Estimates, from a fitted model

# ML-estimated band gap [eV]; ML-estimated volume per atom V₀ [Å³]; ML-estimated bulk modulus B [GPa]; ML-estimated thermal conductivity [W/(cm K)]; ML-estimated melting point [K]
Mn1 O2 V1, 2.05 10.26 158 0.08 2129
Sr₀.₉₄Eu₀.₀₆AlSiH, 0.57 19.47 46.8 0.040 1135
Ag1 P1 S2, 2.52 20.5 30.7 0.0072 821
KV₀.₀₅AlP₃.₉₅O₁₂, 4.58 13.72 35.1 0.025 1083
Fe₀.₈Co₀.₂Au₃O₆, 1.60 12.71 123 0.058 1166
Mg₁.₂Cd₁.₈As₂, 0.63 22.7 56 0.018 1264
Lu0.51Yb0.49VO4, 3.64 12.94 145 0.047 2075
Ce0.84Gd0.16LuSe3, 1.25 25.9 69 0.009 1803
Ga0.4In0.6P, 1.84 23.2 76 0.14 1320
LuSbO₁.₆S₂.₄, 2.17 19.68 64 0.020 1308
Mg1 P2 Sn1, 1.92 24.7 63 0.078 1190
Cu1 Ge1 Nd3 Se7, 1.87 24.3 60 0.008 1437
GdPb₀.₅Mg₀.₅O₂.₉₆₈, 3.33 12.75 146 0.029 2038
Be6 Ca1 Ge1 N8 Sr3, 3.08 12.01 116 0.028 1708
KTa3(SO3)4, 3.74 15.45 39.9 0.021 1138
ZnS₀.₁Se₀.₉, 2.65 22.4 66 0.063 1693